## ZnMg2(TaO4)2 in R-3, neutral O vacancy
ML-r²SCAN results
change in net magnetic moment per vacancy: -0.001 Bohr magnetons

## Ag<sub>4</sub>Zr<sub>6</sub>O<sub>19</sub> in I23, #197, neutral O vacancy
ML-r²SCAN results
change in net magnetic moment per vacancy: -0.057 Bohr magnetons

## Cu<sub>2</sub>CdSiO<sub>2</sub>Se<sub>2</sub> in Fmm2, #42, neutral Se vacancy
ML-r²SCAN+rVV10 results
change in net magnetic moment per vacancy: 0.002 Bohr magnetons

## BaMg<sub>2</sub>Sc<sub>3</sub>As<sub>2</sub>N<sub>3</sub> in P321, #150, neutral N vacancy
ML-r²SCAN results
change in net magnetic moment per vacancy: 0.004 Bohr magnetons

## Mn<sub>6</sub>ZnGeN<sub>2</sub> in Pmmn, #59, neutral N vacancy
ML-r²SCAN results
change in net magnetic moment per vacancy: 0.421 Bohr magnetons

## V4ScN5 in R-3m, neutral N vacancy
ML-r²SCAN results
change in net magnetic moment per vacancy: 0.031 Bohr magnetons

## Ti<sub>17</sub>Ru<sub>31</sub>Sb<sub>16</sub> in I-43m, #217, neutral Ti vacancy
ML-r²SCAN results
change in net magnetic moment per vacancy: -0.017 Bohr magnetons

## orthorhombic B4CoEuRh6 in No. 47, neutral point defect V(Co)
ML-r²SCAN results
change in net magnetic moment per vacancy: 1.458 Bohr magnetons

## Mn<sub>2</sub>Co<sub>2</sub>NiRhSn<sub>2</sub> in P-4m2, #115, neutral Co vacancy
ML-r²SCAN results
change in net magnetic moment per vacancy: -2.446 Bohr magnetons

## YScZrO<sub>5</sub> in P-1, #2, neutral O vacancy
ML-r²SCAN results
change in net magnetic moment per vacancy: 0.002 Bohr magnetons

## Ti<sub>24</sub>Ta<sub>2</sub>O<sub>53</sub> in C2, #5, neutral O vacancy
ML-r²SCAN+U results
change in net magnetic moment per vacancy: 0.038 Bohr magnetons

## NaCuS2 in P21/c, neutral Cu vacancy
ML-r²SCAN+rVV10 results
change in net magnetic moment per vacancy: 0.011 Bohr magnetons